Compound; Symmetry; System; Theory; Result
MgSnP2; Pna21; at 300 K; ML-r2SCAN+rVV10; isotopically pure lattice thermal conductivity 17.9 W/(m K)
MgAuTeF; Cmme, no. 67; temp. 300 K; ML-r²SCAN; isotopically pure lattice thermal conductivity 1.52 W/(m K)
BaB2Se4; I422; at 300 K; ML-r2SCAN+rVV10; isotopically pure lattice thermal conductivity 2.54 W/(m K)
Sr2AlSbO; P21/m, no. 11; temp. 300 K; ML-r2SCAN+rVV10; isotopically pure lattice thermal conductivity 3.5 W/(m K)
HgNiGe2O6; C2/c, no. 15; temp. 300 K; ML-r2SCAN+U; isotopically pure lattice thermal conductivity 4.0 W/(m K)
Be4P2Te; I-4m2; at 300 K; ML-r²SCAN; isotopically pure lattice thermal conductivity 15.9 W/(m K)
Sc2CdSe4; Fd-3m, no. 227; temp. 300 K; ML-r2SCAN+rVV10; isotopically pure lattice thermal conductivity 4.6 W/(m K)
LiBe2AlSn4S8Cl8; C2, no. 5; -; ML-r²SCAN; mean lattice thermal conductivity with one isotope of each element at 300 K by the Boltzmann equation in r2SCAN 0.72 W/(m K)
Sr2ZnCrO6; P21/c; -; ML-r²SCAN; mean lattice thermal conductivity with one isotope of each element at 300 K by the Boltzmann equation in r2SCAN 2.12 W/(m K)
Mg2SrTeO6; R3, no. 146; temp. 300 K; ML-r²SCAN; isotopically pure lattice thermal conductivity 5.2 W/(m K)
B5C3N; P63/mmc, no. 194; -; ML-r²SCAN; mean lattice thermal conductivity with one isotope of each element at 300 K by the Boltzmann equation in r2SCAN 144 W/(m K)
Ga4Co2Se9; P63/mcm, no. 193; -; ML-r²SCAN; mean lattice thermal conductivity with one isotope of each element at 300 K by the Boltzmann equation in r2SCAN 4.6 W/(m K)
TiNbV2O9Cl; P4/n, no. 85; temp. 300 K; ML-r2SCAN+U; isotopically pure lattice thermal conductivity 3.23 W/(m K)
Ca5MnP4; Cm, no. 8; temperature: 300; ML-r²SCAN; mean lattice thermal conductivity with one isotope of each element at 300 K by the Boltzmann equation in r2SCAN 1.60 W/(m K)
CoHg2AlS4; R32; temperature: 300; ML-r²SCAN; mean lattice thermal conductivity with one isotope of each element at 300 K by the Boltzmann equation in r2SCAN 1.96 W/(m K)
Be2GaPN4; C2/c, no. 15; temp. 300 K; ML-r²SCAN; isotopically pure lattice thermal conductivity 54 W/(m K)
Cs2KRhC21N18; P21/c; -; ML-r²SCAN; mean lattice thermal conductivity with one isotope of each element at 300 K by the Boltzmann equation in r2SCAN 0.68 W/(m K)
MgAl2ZrN4; I-42m, no. 121; temperature: 300; ML-r²SCAN; mean lattice thermal conductivity with one isotope of each element at 300 K by the Boltzmann equation in r2SCAN 62 W/(m K)
SrAcO2F; P21/m, no. 11; temp. 300 K; ML-r²SCAN; isotopically pure lattice thermal conductivity 3.9 W/(m K)
Nd2CrO6; I41/acd, no. 142; -; ML-r²SCAN; mean lattice thermal conductivity with one isotope of each element at 300 K by the Boltzmann equation in r2SCAN 3.16 W/(m K)
IrBe4Al; F-43m, no. 216; temp. 300 K; ML-r²SCAN; isotopically pure lattice thermal conductivity 20.1 W/(m K)
cadmium aluminum sulfide; Pnma, no. 62; temp. 300 K; ML-r²SCAN; isotopically pure lattice thermal conductivity 4.4 W/(m K)
hafnium fluoride; P21/c, no. 14; temp. 300 K; ML-r²SCAN; isotopically pure lattice thermal conductivity 4.2 W/(m K)
Rb4In2SnTa2O12; P212121, no. 19; temp. 300 K; ML-r²SCAN; isotopically pure lattice thermal conductivity 1.84 W/(m K)